Formula & Symmetry & Theory & ε″ (interband, 5 eV) \\
\hline
YTaB3 & P21/m & ML-r²SCAN & 9.0 \\
Ag$_{3}$BiAs$_{2}$Se$_{6}$ & P4/mmm & ML-r2SCAN+rVV10 & 4.56 \\